Formula	Space group	Method	Transverse contraction ratio
CuGaS2	Pbam	ML-r2SCAN+rVV10	0.301
Au1 Ca4 Pd1	C2/c	ML-r2SCAN	0.333